Output of a DFT surrogate for real and hypothetical materials.

When the point defect Li_Sr in strontium carbodiimide (SrCN2) in R-3m is calculated with ML-HSE06 (remark: further charges may be stable), the (0/−1) charge transition level below the CBM is 3.63 eV.
We ran ML-r2SCAN on SrGdTc3O7 in Pmma and found that its absorptive part of the interband relative permittivity at 2 eV is 5.41.
When AlPd3P2 in Ibam is calculated with ML-r2SCAN, the ħω of the lowest plasmon is 17.7 eV.
We ran ML-r2SCAN on BaIn2Ge2 in Cm and found that its minimum plasma energy ħω_p is 1.53 eV.